Estimates, from a fitted model

Columns: ML-estimated E_g [eV]; ML-estimated Young modulus [GPa]; ML-estimated total thermal conductivity [W/(m K)]; ML-estimated volume per atom [Å^3]
LiBiI₄ = 1.88, 19, 0.39, 37.5
AlV₂O₃.₈S₀.₂ = 0.95, 210, 7.2, 10.22
Pnma SrTeS₃ = 1.99, 45, 0.8, 26.3
I4/mmm FeLaO₂I = 2.31, 74, 2.1, 19.58
Rb₂Pt(IBr₂)₂ = 1.53, 18, 0.52, 34.5
NiS₂.₈Te₀.₂ = 0.97, 80, 3.5, 18.18
Tm2La2Na2TeO10 = 4.03, 150, 1.5, 13.88
Sr₂V₁.₈Ti₀.₂O₇ = 2.93, 90, 2.0, 14.55
KZnFe₅O₉ = 1.82, 130, 4.8, 12.06
R3m Ge₁.₉Sn₀.₁TeSe = 0.67, 40, 0.77, 25.6
GdH₂ClO₅ = 6.37, 51, 1.7, 11.70
Lu6Sn4O17 = 4.62, 210, 2.7, 12.49
P₂Ti₀.₁Pt₀.₉ = 0.51, 240, 13, 15.83
BSnSbS4 = 1.99, 31, 1.3, 23.2
P21/c LaCl3O10 = 7.57, 37, 1.7, 14.45
V₀.₉₈Ti₀.₀₂CrMoO₇ = 2.35, 80, 2.8, 14.01